Estimated by a model fitted to DFT

## cubic cadmium telluride, interstitial copper adjacent to interstitial nitrogen
ML-DFT-HSE06 results
remark: shallow levels aren't counted
(0/+1) charge transition level above the VBM: 0.25 eV

## hexagonal lanthana, chlorine-for-oxygen substitution adjacent to an antimony-for-lanthanum substitution
estimated DFT-HSE06 results
binding energy for Cl_O⁺¹ + Sb_La⁺² → (Cl_O–Sb_La)⁺³ (> 0 is attractive): 0.45 eV

## monoclinic gallium(III) oxide, zinc-for-gallium substitution adjacent to interstitial fluorine
ML-estimated DFT-HSE06 results
remark: shallow levels aren't counted
(−1/0) charge transition level above the VBM: 1.33 eV

## alpha-aluminum oxide (#167), lithium-for-aluminum substitution adjacent to a titanium-for-aluminum substitution
ML-DFT-HSE06 results
binding energy for neutral defects (> 0 is attractive): 3.75 eV

## zinc blende gallium arsenide, carbon-for-gallium substitution adjacent to a scandium-for-gallium substitution
surrogate DFT-HSE06 results
binding energy for E_F at the CBM (> 0 is attractive): 0.3 eV

## bcc molybdenum (#229), V_Mo-mediated O_Mo diffusion
ML-estimated DFT-r2SCAN results
migration barrier: 1.28 eV

## wurtzite beryllium oxide, interstitial chromium adjacent to interstitial nickel
estimated DFT-HSE06 results
binding energy for Cr_i⁻¹ + Ni_i⁰ → (Cr_i–Ni_i)⁻¹ (> 0 is attractive): 1.33 eV

## rutile titanium dioxide (#136), Pd_i migration, q=0
estimated DFT-r2SCAN results
migration barrier: 0.7 eV